Rough figures, taken from calculations and perturbed at random

HfO4Zr (space group Pc), complex of an aluminum-on-zirconium substitution and a gallium-on-hafnium substitution, ordered alloy structure by approximate HSE (remark: the host may rearrange around Al_Zr–Ga_Hf(+1); the host may rearrange around Al_Zr–Ga_Hf(0)) → E(+/0) - E_VBM 0.48 eV
corundum (Al2O3), complex of a silicon-on-aluminum substitution and an oxygen self-interstitial by approximate HSE → E(+/-) - E_VBM 3.46 eV
2H-WSe2 (space group P63/mmc), P on Se's site next to Ta on W's site by approximate HSE → E(0/-) - E_VBM -0.04 eV
hexagonal La2O3 (space group P-3m1), complex of an aluminum-on-lanthanum substitution and a silicon-on-lanthanum substitution by approximate HSE → E(2+/+) - E_VBM 0.58 eV
hafnon (HfO4Si), complex of a fluorine-on-oxygen substitution and a lanthanum-on-hafnium substitution by approximate HSE → E(+/0) - E_VBM 0.52 eV
β-Ga2O3 (space group C2/m), Be on Ga's site next to Ti on Ga's site by approximate HSE (remark: the host may rearrange around Be_Ga–Ti_Ga(+2)) → E(2+/+) - E_VBM 0.78 eV
zinc-blende GaSb (space group F-43m), Ga on Sb's site next to Si on Sb's site by approximate HSE → E(-/2-) - E_VBM 0.51 eV
HfO2 (space group Pca21), complex of an aluminum-on-hafnium substitution and a zirconium-on-hafnium substitution by approximate HSE (remark: the host may rearrange around Al_Hf–Zr_Hf(+2)) → E(2+/+) - E_VBM 0.4 eV
monoclinic ZrO2 (space group P21/c), La on Zr's site next to Y on Zr's site by approximate HSE → E(0/2-) - E_VBM 0.59 eV
beta-N4Si3, complex of a carbon-on-nitrogen substitution and a missing nitrogen atom by approximate HSE → E(2-/3-) - E_VBM 5.67 eV
C-type O3Sc2, complex of an aluminum-on-scandium substitution and a missing scandium atom by approximate HSE (remark: the host may rearrange around Al_Sc–v_Sc(+1)) → E(+/0) - E_VBM 0.98 eV
AlAs, complex of a beryllium-on-aluminum substitution and a missing aluminum atom by approximate HSE (remark: Be_Al–v_Al can rearrange into a lower defect) → E(3-/4-) - E_VBM 1.5 eV